Machine-learning estimates, not calculations

Calculations on an As_Zr substitution next to Te replacing an O atom in m-ZrO2 with ML-predicted HSE06 yield a pair binding energy at total charge +3 of 1.05 eV.

Calculations on N on O's site next to Sc on Hf's site in monoclinic HfO2 with estimated HSE06 yield an association energy for N_O(+4) + Sc_Hf(-1) → N_O–Sc_Hf(+3) of 1.47 eV.

Calculations on P on Si's site next to interstitial Cu in α-quartz SiO2 with estimated HSE06 (remark: shallow levels aren't counted) yield a +2/0 thermodynamic level (from VBM) of 3.85 eV.

Calculations on migration of interstitial S in SiC (P63mc) (4H, charge -2) with surrogate r2SCAN yield a rate-limiting migration barrier of 1.49 eV.